Formula; Theory; Remark; Work of separation [J/m²]
cubic CaZrO3(100) covered by L12 CuAu3(110), lattice match 3; ML-r2SCAN+rVV10; this method failed a lab check; 1.38
cubic AlAs(110) covered by fcc Al(111); ML-r2SCAN+rVV10; this method failed a lab check; 0.84
trigonal Ti3O(0001) covered by bcc Cr(100), lattice match 2; ML-r2SCAN+rVV10; this method failed a lab check; 3.76
orthorhombic AlGaN2(010) [wurtzite (10-10)] covered by tetragonal ZnGeP2(110); ML-r2SCAN+rVV10; this method failed a lab check; 1.72
R3m InSe(0001) on I-42m Zr3GeO8(001); ML-r2SCAN+rVV10; this method failed a lab check; 0.30
orthorhombic ScAlN2(100) [wurtzite (11-20)] covered by anti-bixbyite Mg3P2(110), lattice match 2; ML-r2SCAN+rVV10; this method failed a lab check; 1.49
orthorhombic InGaN2(010) [wurtzite (10-10)] covered by trigonal HfSe2(0001); ML-r2SCAN+rVV10; this method failed a lab check; 0.48
Fm-3m PbSe(100) on R-3c Ga2O3(01-12), fit 2; ML-r2SCAN+rVV10; this method failed a lab check; 0.73
P4/nmm NdOCl(001) on R-3m RbLuO2(0001); ML-r2SCAN+rVV10; this method failed a lab check; 0.16
monoclinic MgWO4(010) covered by rock-salt LiH(100), lattice match 2; ML-r2SCAN+rVV10; this method failed a lab check; 0.61
tetragonal BiOBr(001) covered by tetragonal NbP(001); ML-r2SCAN+rVV10; this method failed a lab check; 1.21
hexagonal LiO(10-12) covered by trigonal BaMg2P2(10-11); ML-r2SCAN+rVV10; this method failed a lab check; 1.45
tetragonal FeGa3(001) covered by tetragonal NbP(001), lattice match 3; ML-r2SCAN+rVV10; this method failed a lab check; 3.74
half-Heusler LiAlGe(110) covered by tetragonal Sr2Nb5O9(001); ML-r2SCAN+rVV10; this method failed a lab check; 1.03
cubic C(111) covered by trigonal BaMg2Bi2(0001); ML-r2SCAN+rVV10; this method failed a lab check; 2.59
Fm-3m Au(111) on C2/m As2Te3(201); ML-r2SCAN+rVV10; this method failed a lab check; 0.77
tetragonal CuBSe2(101) covered by tetragonal HgCdTe2(100) [zincblende (110)]; ML-r2SCAN+rVV10; this method failed a lab check; 0.57
hexagonal Ru(0001) covered by cubic Nb3Ge(111), lattice match 2; ML-r2SCAN+rVV10; this method failed a lab check; 4.53
fcc Au(111) covered by orthorhombic BiTi8O7(010); ML-r2SCAN+rVV10; this method failed a lab check; 1.98
hexagonal WC(11-20) covered by β-Ta2N(0001); ML-r2SCAN+rVV10; this method failed a lab check; 6.24
tetragonal Ca4Sb2O(001) covered by orthorhombic BaMgF4(010); ML-r2SCAN+rVV10; this method failed a lab check; 0.57
cubic C(110) covered by orthorhombic PtSi(011), lattice match 3; ML-r2SCAN+rVV10; this method failed a lab check; 3.18
tetragonal Na2HgO2(001) covered by hexagonal BeO(11-20); ML-r2SCAN+rVV10; this method failed a lab check; 0.52
Cmcm YGe3(001) on P63mc CdSe(11-20); ML-r2SCAN+rVV10; this method failed a lab check; 0.81